Surrogate-model predictions

Crystal, Symmetry, System, Functional, Remark, Result
3C-silicon carbide, -, lithium–vacancy defect pair (Li_Si–V_C), ML-estimated HSE, shallow levels aren't counted, charge-state transition level (1+/0) referenced to the VBM 0.36 eV
hafnium oxide, Pca2_1, selenium–tungsten defect pair (Se_O–W_Hf), estimated HSE, -, Eb for EF at midgap (energy released on pairing) 0.81 eV